# Learned estimates of DFT results for possibly hypothetical materials

Formula & Symmetry & System & Functional & Remark & Result \\
\hline
ZrFe2Rh5 & Fmm2 & - & ML-r²SCAN & - & ħω_p 3.25 eV \\
SnO & Pmn2_1 & - & ML-HSE & - & electronic contribution to the dielectric constant 6.10 \\
a-SiO2/a-HfO2 interface with Be–Th oxide interlayer (cation ratio 75:25) & - & - & ML-r²SCAN & a learned potential made the glass; this method failed a lab check; the HfO2 is largely crystalline & ΔVT -0.070 V \\
FeHfSi2O7 & C2 & - & ML-HSE & - & predicted energy gap 3.96 eV \\
amorphous CaTiO3 on GaN & - & - & ML-r2SCAN with hybrid band edges & a learned potential made the glass; this method failed a lab check & electron injection barrier 1.36 eV \\
Mn3Zr3S8(0001) slab & R-3m & - & ML-rev-vdW-DF2 & - & E_vac − EF 4.26 eV \\
Y2SeS2(001) slab & Pnma & - & ML-r²SCAN & - & ionization potential 6.01 eV \\
PaSb5O12 & R-3m & - & ML-r²SCAN & - & conduction-band effective mass 9.6 m0 \\
bilayer PbBi2Te4 & - & - & ML-r2SCAN+rVV10 & this method failed a lab check & ideal work of separation 0.307 J/m2 \\
HgBrF5 & P2_1 & - & ML-r²SCAN & - & average lattice thermal conductivity κL at 300 K without isotope scattering (Boltzmann transport equation, r2SCAN) 0.63 W/mK \\
Cs3Sr2NpO6 & C2/m & interstitial O & an ML model of the study of a defect (r2SCAN, against HSE06's band edges) & further charges may be stable & defect formation enthalpy at mid-gap EF under the growth conditions most favourable to the defect 1.14 eV \\
La2Si2O7 & P-42m & - & ML-r²SCAN & without LO-TO splitting & maximum zone-center phonon frequency (no LO-TO splitting) 1004 1/cm \\